Estimates for ideal, clean interfaces

formula, functional, work of separation W_sep [J m-2]
RbYS2 (10-11) on a RbLaSe2 (10-14) substrate, ML-estimated r²SCAN+rVV10, 0.3